Estimates, from a fitted model

ML-estimated bandgap [eV]:
LiFeAs₀.₀₂P₁.₉₈O₇, 2.6
Si₀.₉₉Ge₀.₀₁, 1.1
Ca₃Si₀.₇₃Ge₀.₂₇O (Imma), 0.8
Yb₂Mg₀.₁Cd₀.₉Se₄, 1.9
VSr₂SbO₆, 1.9
GaSb0.95P0.05, 0.71
Na₃Sb₃P₄Se₁₆, 1.8
Rb₀.₈Ag₀.₂SbTe₃, 0.67
Mn₀.₁₈Zn₀.₈₂SiN₂ (Pna2₁), 3.9
CoGdNb₄LiSe₁₂, 0.39
VZrN₃, 1.5
NdCu₃S₃, 1.7
Hf₀.₅₆Ti₀.₄₄Se₂, 0.36
CdKPrTe₃, 1.8
Ba₀.₉₅Zn₀.₀₅HgS₂, 2.0
HgY₁.₉₉Gd₀.₀₁Se₄, 1.4